Surrogate-model predictions

Q: What does ML-r²SCAN+rVV10 give for hexagonal ZrB2(10-11) deposited on cubic BN(111)B (remark: this method failed a lab check: work of separation)?
A: The work of interfacial separation is 3.1 J m-2.

Q: What does ML-r²SCAN+rVV10 give for Li(110)/B-terminated aluminium diboride-structured YB2(0001) (remark: this method has passed no lab check, and failed one on pairs that react)?
A: The work of separation (WoS) is 4.1 J m-2.

Task: estimate the ML-r²SCAN+rVV10 result for cubic Laves phase NdPt2(100) deposited on cubic BaSe(100) (remark: this method failed a lab check: work of separation).
Answer: work of interfacial separation 1.1 J m-2

Task: estimate the ML-r²SCAN+rVV10 result for Cmcm ZrSi2(021) on P63/mmc Hf(0001).
Answer: work of interfacial separation 3.8 J m-2

Task: estimate the ML-r²SCAN+rVV10 result for P4/mbm Nb3B2(100) on Pmc21 AlGaN2(010) [wurtzite (10-10)] (remark: this method failed a lab check: work of separation).
Answer: work of interfacial separation 2.9 J m-2

Task: estimate the ML-r²SCAN+rVV10 result for tetragonal WSi2(110) deposited on rhombohedral Bi(0001).
Answer: work of interfacial separation 1.5 J m-2

Task: estimate the ML-r²SCAN+rVV10 result for tetragonal TiSb2(110) deposited on rhombohedral As(0001).
Answer: work of interfacial separation 0.8 J m-2

Task: estimate the ML-r²SCAN+rVV10 result for I41/amd MoB(001) on Fm-3m YH2(111).
Answer: work of interfacial separation 2.8 J m-2

Task: estimate the ML-r²SCAN+rVV10 result for cubic Ir(111) deposited on tetragonal MoO2(100).
Answer: work of interfacial separation 2.2 J m-2

Q: What does ML-r²SCAN+rVV10 give for orthorhombic Ca2Si(001) deposited on cubic Si(100)?
A: The work of interfacial separation is 2 J m-2.

Q: What does ML-r²SCAN+rVV10 give for monoclinic Nb2Se3(10-1) deposited on zinc-blende BeTe(110) (remark: this method failed a lab check: work of separation)?
A: The work of interfacial separation is 0.3 J m-2.

Task: estimate the ML-r²SCAN+rVV10 result for Pnma IrGe(101) on Fm-3m Ni(100).
Answer: work of interfacial separation 3.9 J m-2